Calculated results with some random noise added

## diamond cubic elemental silicon, Au substitutional complexed with an interstitial vanadium atom
approximate HSE06 results
pairing energy (Au_Si (q = 0) + vanadiumᵢ (q = +1) -> (Au_Si-vanadiumᵢ) (q = +1), energy released on pairing): 1.37 eV

## rhombohedral LaAlO3, nearest-neighbor pair of a N atom occupying an O site and a Ca_La substitution
approximate HSE06 results
remark: the host may rearrange around Ca_La–N_O(+1); the host may rearrange around N_O(+2)
binding energy of the +1 complex: 0.5 eV

## alpha-Ge, Si on the Ge site paired with interstitial O
approximate HSE06 results
neutral-state association energy: 0.49 eV

## HfO2 in Pca21, Mg occupying one Hf site adjacent to Si at a site normally held by Hf
approximate HSE06 results
remark: the host may rearrange around Mg_Hf–Si_Hf(0); the host may rearrange around Mg_Hf(0)
binding energy of the complex formed via Mg_Hf(0) + Si_Hf(0) → Mg_Hf–Si_Hf(0): 1.47 eV

## hexagonal La2O3 in P-3m1, complex of Hf in place of one La atom and substitutional N on the O sublattice
approximate HSE06 results
remark: the host may rearrange around Hf_La–N_O(+6); Hf_La–N_O(+6) may not be converged; the host may rearrange around N_O(+5); N_O(+5) may not be converged
defect-pair binding energy for Hf_La(+1) + N_O(+5) → Hf_La–N_O(+6): 0.47 eV

## monoclinic ZrO2 in P21/c, Ca on the Zr site paired with Hf on the Zr site
approximate HSE06 results
remark: the host may rearrange around Ca_Zr–Hf_Zr(0); the host may rearrange around Ca_Zr(0)
binding energy (positive if they attract) (Ca_Zr(0) + Hf_Zr(0) → Ca_Zr–Hf_Zr(0)): 0.16 eV

## α-quartz SiO2, substitutional Zr on the Si site and a single O vacancy on neighbouring sites
approximate HSE06 results
binding energy of the neutral pair: -0.22 eV

## HfSiO4 in I41/amd, B_Si-P_Si complex
approximate HSE06 results
energy lowering upon pairing, B_Si(+1) + P_Si(+1) → B_Si–P_Si(+2): -0.12 eV